{"formula": "Nb-terminated Nb2AlC(0001) (211 MAX type)–Zn(0001) interface", "xc": "ML-r2SCAN+rVV10", "remark": "this method failed a lab check", "work of separation [J/m²]": 3.5}
{"formula": "MgZn6Cu2Ag3Bi", "sg": "Pmm2", "xc": "ML-r2SCAN", "formation energy [eV per atom]": 0.0}
{"formula": "rhombohedral NaMgIrH6", "sg": "R-3m", "xc": "ML-HSE06", "electronic permittivity": 3.6}
{"formula": "tetragonal Li2MgV2O7", "sg": "P-421m", "case": "(001) surface", "xc": "ML-r2SCAN+U", "ionization energy [eV]": 6.8}
{"formula": "hexagonal Zr2BiSb", "sg": "P63/mmc", "xc": "ML-r2SCAN+rVV10", "shear modulus [GPa]": 50}
{"formula": "Ba6Tc3Te2O18", "sg": "Immm", "case": "(011) surface", "xc": "ML-r2SCAN", "ionization energy [eV]": 3.3}
{"formula": "tetragonal MgCu3Re8Ag4", "sg": "P4/mmm", "case": "(112) surface", "xc": "ML-r2SCAN", "work function [eV]": 4.6}
{"formula": "monoclinic Lu4MgAl4Zn3O16", "sg": "Cm", "case": "for T = 300 K", "xc": "ML-r2SCAN", "isotopically pure lattice thermal conductivity [W/(m K)]": 10}
{"formula": "amorphous Ge65Te22In13", "xc": "ML-r2SCAN+rVV10", "remark": "a learned potential made the glass", "formation energy [eV/atom]": 0.1}
{"formula": "amorphous Al2O3-HfO2-ZrO2-ZnO (molar ratio 19:32.1:26.2:22.6)", "xc": "ML-r2SCAN", "remark": "a learned potential made the glass", "static dielectric constant": 16}
{"formula": "tetragonal Pd4Be3P", "sg": "P4/mmm", "xc": "ML-r2SCAN", "bulk modulus [GPa]": 176}
{"formula": "amorphous Se40Si24Ge18S18", "xc": "ML-r2SCAN with HSE06's shift", "remark": "a learned potential made the glass; this method failed a lab check", "predicted Tauc gap [eV]": 1.7}